Estimates, from a fitted model

For each compound: ML-estimated resistivity [μΩ cm]; ML-estimated volume per atom [Å³]; ML-estimated melting point T_m [K]
Ge12Pd4S is 93, 17.91, 910
MnNi2Si (Fm-3m) is 34.4, 11.62, 1500
Pb2Ni3O2 is 68, 14.86, 1100
La11Pd4Al9 is 120, 25.5, 1300
CInScTa is 24.3, 16.37, 2200
Bi3CrLa (Pbcm) is 117, 27.8, 1100
Fe11TiGd (I4/mmm) is 65, 13.43, 1600
Mg5Hf2 is 25.9, 22.1, 1200